Formula & Symmetry & Theory & Reflectance at 633 nm [%] \\
\hline
Zn-In-Al compound ZnIn$_6$Al & No. 38 & ML-r2SCAN & 90.3 \\
In4V3Cu & R-3m & ML-r2SCAN & 55.0 \\
AcLa2Ce3Zr4N11 & C2/m & ML-r2SCAN & 24.1 \\
In2SnAs3 & Imm2 & ML-r2SCAN+rVV10 & 32.8 \\
Ta2CuCo9 & P4/mmm & ML-r2SCAN & 61.0 \\
La-Zn-In-Au compound La$_2$Zn$_2$InAu$_8$ & No. 87 & ML-r2SCAN & 64.5 \\
Ba-Sc compound Ba$_5$Sc & No. 36 & ML-r2SCAN & 57.5 \\
Ti$_4$NMn$_5$ & No. 2 & ML-r2SCAN & 52.3 \\
Mn-Rh-Pd compound MnRh$_4$Pd & No. 123 & ML-r2SCAN & 75.7 \\
Yb2O2Se & P-3m1 & ML-r2SCAN & 12.1 \\
Nb-Rh-Sn compound NbRh$_2$Sn & No. 139 & ML-r2SCAN & 51.2 \\
Ba$_2$SrLaGePd$_2$ & No. 164 & ML-r2SCAN+rVV10 & 44.3 \\
La-Ni-V-Ga compound La$_2$Ni$_3$VGa$_4$ & No. 115 & ML-r2SCAN & 57.7 \\
La-Mg-Pt compound LaMg$_{11}$Pt & No. 12 & ML-r2SCAN & 72.3 \\
Ag$_6$NiGa$_{11}$Al$_3$Sc$_6$ & No. 35 & ML-r2SCAN & 57.6 \\
Al$_3$Co$_2$NiIrZn$_2$ & No. 38 & ML-r2SCAN & 58.0 \\
Mg-Ga compound Mg$_8$Ga & No. 139 & ML-r2SCAN & 89.0 \\
Ba-Cu-Zn compound Ba$_5$Cu$_4$Zn & No. 123 & ML-r2SCAN & 33.0 \\
Sc$_9$Mg$_2$PoO$_8$ & No. 11 & ML-r2SCAN & 44.2 \\
Y$_2$Ni$_3$PdB$_4$ (yttrium nickel palladium boride) & No. 115 & ML-r2SCAN & 57.1 \\
Mg2TiRh3 & P4/mmm & ML-r2SCAN & 53.5 \\
La$_3$Pd$_2$Sb$_4$ (lanthanum palladium antimonide) & No. 12 & ML-r2SCAN+rVV10 & 48.1 \\
Sc-Al-Co-Re compound Sc$_{11}$Al$_2$Co$_8$Re$_2$ & No. 123 & ML-r2SCAN & 47.2 \\
NiAgMg4 & P4/mmm & ML-r2SCAN & 60.1 \\